Surrogate-model predictions

ML-predicted r2SCAN+rVV10 gives InAs(110) on La<sub>2</sub>Zr<sub>2</sub>O<sub>7</sub>(110) a work of separation of 0.55 J/m².
ML-predicted r2SCAN+rVV10 predicts that RbTmO<sub>2</sub>(0001) on SmSI(0001) has a work of separation of 0.28 J/m².
ML-predicted r2SCAN+rVV10 gives Sc<sub>5</sub>Ge<sub>3</sub>(0001) on GaP(111)B (remark: this method failed a lab check: work of separation) a work of separation of 2.8 J/m².
ML-predicted r2SCAN+rVV10 gives Pt<sub>2</sub>Si(112) on SnO<sub>2</sub>(110) (remark: this method failed a lab check: work of separation) a work of separation of 1.54 J/m².
ML-predicted r2SCAN+rVV10 predicts that W<sub>5</sub>Si<sub>3</sub>(100) on 1T'-MoTe<sub>2</sub>(001) has a work of separation of 1.22 J/m².
ML-predicted r2SCAN+rVV10 predicts that Ca<sub>2</sub>Sn(001) on Sm<sub>2</sub>O<sub>2</sub>Se(01-11) has a work of separation of 0.94 J/m².
ML-predicted r2SCAN+rVV10 gives Pd<sub>3</sub>Sn(100) on CuS<sub>2</sub>(110) a work of separation of 2.27 J/m².
ML-predicted r2SCAN+rVV10 predicts that CoAl(110) on Li2O(111) (antifluorite structure) (remark: this method failed a lab check: a work of adhesion's change between two substrates) has a work of separation of 0.62 J/m².